Crystal & Method & Remark & Result \\
\hline
InGaAs (In fraction 0.4375)/InAlSb (In fraction 0.1875) interface on a (001) In0.25Al0.75Sb substrate & ML-HSE06+SOC & this method failed a lab check & valence band offset E_v(In0.4375Ga0.5625As) − E_v(In0.1875Al0.8125Sb) 0.11 eV \\
InAs0.5Sb0.5/In0.625Al0.375Sb on InP(001) & ML-HSE06+SOC & this method failed a lab check & valence band offset E_v(InAs0.5Sb0.5) − E_v(In0.625Al0.375Sb) -0.19 eV \\
ZnS0.4375Se0.5625/Al0.5Ga0.5As on Al0.4375Ga0.5625As(001) & ML-HSE06+SOC & this method failed a lab check & valence band offset E_v(ZnS0.4375Se0.5625) − E_v(Al0.5Ga0.5As) -0.85 eV \\
In0.3125Al0.6875P0.875Sb0.125/In0.1875Ga0.8125P on GaP(001) & ML-HSE06+SOC & this method failed a lab check & valence band offset E_v(In0.3125Al0.6875P0.875Sb0.125) − E_v(In0.1875Ga0.8125P) 0.24 eV \\
GaPSb (Sb fraction 0.375)/SiGe (Ge fraction 0.5625) interface on a (110) In0.875Al0.125P substrate & ML-HSE06+SOC & this method failed a lab check & valence band offset E_v(GaP0.625Sb0.375) − E_v(Si0.4375Ge0.5625) -0.11 eV \\
In0.5Al0.5As0.875P0.125/In0.125Al0.875As0.1875Sb0.8125 interface on a (110) In0.875Ga0.125P substrate & ML-HSE06+SOC & this method failed a lab check & valence band offset E_v(In0.5Al0.5As0.875P0.125) − E_v(In0.125Al0.875As0.1875Sb0.8125) -0.83 eV \\
HgMgSe (Hg fraction 0.1875)/InAlP (In fraction 0.5625) interface on a (001) InAs substrate & ML-HSE06+SOC & this method failed a lab check & valence band offset E_v(Hg0.1875Mg0.8125Se) − E_v(In0.5625Al0.4375P) -0.83 eV \\
InGaAs (In fraction 0.25)/In0.25Al0.75As0.5625Sb0.4375 interface on a (001) InAs substrate & ML-HSE06+SOC & this method failed a lab check & valence band offset E_v(In0.25Ga0.75As) − E_v(In0.25Al0.75As0.5625Sb0.4375) 0.21 eV \\
In0.5625Al0.4375As/In0.875Ga0.125As on In0.35Ga0.65As(001) & ML-HSE06+SOC & this method failed a lab check & valence band offset E_v(In0.5625Al0.4375As) − E_v(In0.875Ga0.125As) -0.33 eV \\
Al0.3125Ga0.6875P/AlAs0.25P0.75 on AlAs0.125P0.875(110) & ML-HSE06+SOC & this method failed a lab check & valence band offset E_v(Al0.3125Ga0.6875P) − E_v(AlAs0.25P0.75) 0.25 eV \\
Zn0.4375Mg0.5625Te/Zn0.375Cd0.25Mg0.375Se on AlAs0.25Sb0.75(001) & ML-HSE06+SOC & this method failed a lab check & valence band offset E_v(Zn0.4375Mg0.5625Te) − E_v(Zn0.375Cd0.25Mg0.375Se) 0.79 eV \\
InAs0.75P0.25/GaAs0.125Sb0.875 on GaSb(110) & ML-HSE06+SOC & this method failed a lab check & valence band offset E_v(InAs0.75P0.25) − E_v(GaAs0.125Sb0.875) -0.62 eV \\
Si0.0625Ge0.9375/Si0.84375Ge0.15625 on Ge(001) & ML-HSE06+SOC & this method failed a lab check & valence band offset E_v(Si0.0625Ge0.9375) − E_v(Si0.84375Ge0.15625) 0.40 eV \\
In0.0625Al0.5Ga0.4375Sb/InAs0.5Sb0.5 on GaSb(001) & ML-HSE06+SOC & this method failed a lab check & valence band offset E_v(In0.0625Al0.5Ga0.4375Sb) − E_v(InAs0.5Sb0.5) -0.06 eV \\
GaAs/In0.75Al0.25As0.75Sb0.25 interface on a (001) InP substrate & ML-HSE06+SOC & this method failed a lab check & valence band offset E_v(GaAs) − E_v(In0.75Al0.25As0.75Sb0.25) -0.13 eV \\
InP/GaAsSb (Sb fraction 0.6875) interface on a (001) InP substrate & ML-HSE06+SOC & this method failed a lab check & valence band offset E_v(InP) − E_v(GaAs0.3125Sb0.6875) -1.00 eV \\
GaAs0.5P0.25Sb0.25/GaAsSb (Sb fraction 0.4375) interface on a (001) GaSb substrate & ML-HSE06+SOC & this method failed a lab check & valence band offset E_v(GaAs0.5P0.25Sb0.25) − E_v(GaAs0.5625Sb0.4375) -0.03 eV \\
AlAs0.5625P0.4375/In0.1875Ga0.8125As0.3125P0.6875 on GaP(001) & ML-HSE06+SOC & this method failed a lab check & valence band offset E_v(AlAs0.5625P0.4375) − E_v(In0.1875Ga0.8125As0.3125P0.6875) -0.51 eV \\
CdSeTe (Te fraction 0.6875)/InAlSb (In fraction 0.25) interface on a (110) CdSe0.6875Te0.3125 substrate & ML-HSE06+SOC & this method failed a lab check & valence band offset E_v(CdSe0.3125Te0.6875) − E_v(In0.25Al0.75Sb) -0.58 eV \\
InGaAs (In fraction 0.3125)/InGaSb (In fraction 0.4375) interface on a (001) GaAs substrate & ML-HSE06+SOC & this method failed a lab check & valence band offset E_v(In0.3125Ga0.6875As) − E_v(In0.4375Ga0.5625Sb) -1.16 eV \\
Si0.15625Ge0.71875Sn0.125/SiGe (Ge fraction 0.90625) interface on a (001) Al0.625Ga0.375P substrate & ML-HSE06+SOC & this method failed a lab check & valence band offset E_v(Si0.15625Ge0.71875Sn0.125) − E_v(Si0.09375Ge0.90625) 0.20 eV \\
In0.0625Al0.125Ga0.8125As0.875Sb0.125/AlGaAs (Al fraction 0.9375) interface on a (110) AlAs substrate & ML-HSE06+SOC & this method failed a lab check & valence band offset E_v(In0.0625Al0.125Ga0.8125As0.875Sb0.125) − E_v(Al0.9375Ga0.0625As) 0.74 eV \\
CdTe/Hg0.125Zn0.375Cd0.5Te interface on a (110) InSb substrate & ML-HSE06+SOC & this method failed a lab check & valence band offset E_v(CdTe) − E_v(Hg0.125Zn0.375Cd0.5Te) -0.15 eV \\
SiGe (Ge fraction 0.25)/SiGe (Ge fraction 0.125) interface on a (001) Si0.5Ge0.5 substrate & ML-HSE06+SOC & this method failed a lab check & valence band offset E_v(Si0.75Ge0.25) − E_v(Si0.875Ge0.125) 0.06 eV \\
AlAsP (P fraction 0.3125)/AlGaAs (Al fraction 0.8125) interface on a (001) In0.375Ga0.625As substrate & ML-HSE06+SOC & this method failed a lab check & valence band offset E_v(AlAs0.6875P0.3125) − E_v(Al0.8125Ga0.1875As) -0.17 eV \\
InGaP (In fraction 0.125)/AlP interface on a (001) In0.25Al0.75P substrate & ML-HSE06+SOC & this method failed a lab check & valence band offset E_v(In0.125Ga0.875P) − E_v(AlP) 0.57 eV \\
InAlP (In fraction 0.75)/Ge interface on a (110) Ge substrate & ML-HSE06+SOC & this method failed a lab check & valence band offset E_v(In0.75Al0.25P) − E_v(Ge) -1.01 eV \\
SiGe (Ge fraction 0.5)/SiGe (Ge fraction 0.6875) interface on a (001) Si substrate & ML-HSE06+SOC & this method failed a lab check & valence band offset E_v(Si0.5Ge0.5) − E_v(Si0.3125Ge0.6875) -0.20 eV \\
InP/InAsP (P fraction 0.5) interface on a (001) In0.375Ga0.625As substrate & ML-HSE06+SOC & this method failed a lab check & valence band offset E_v(InP) − E_v(InAs0.5P0.5) -0.33 eV \\
In0.75Ga0.25As/In0.375Al0.375Ga0.25As on CdS0.75Te0.25(110) & ML-HSE06+SOC & this method failed a lab check & valence band offset E_v(In0.75Ga0.25As) − E_v(In0.375Al0.375Ga0.25As) 0.10 eV \\
In0.75Ga0.25As0.5625P0.4375/GaAs interface on a (001) GaAs substrate & ML-HSE06+SOC & this method failed a lab check & valence band offset E_v(In0.75Ga0.25As0.5625P0.4375) − E_v(GaAs) 0.03 eV \\
In0.25Al0.625Ga0.125Sb/ZnS0.0625Te0.9375 on In0.75Al0.25As(110) & ML-HSE06+SOC & this method failed a lab check & valence band offset E_v(In0.25Al0.625Ga0.125Sb) − E_v(ZnS0.0625Te0.9375) 0.80 eV \\